Machine-learning estimates, not calculations

{"compound": "scheelite-type SrZnF4(001) grown on tetragonal CaHI(001)", "method": "ML-predicted r2SCAN+rVV10", "interfacial work of separation [J/m2]": 0.41}
{"compound": "cubic Ca(111) grown on tetragonal CuAl2(101)", "method": "ML-predicted r2SCAN+rVV10", "interfacial work of separation [J/m2]": 1.86}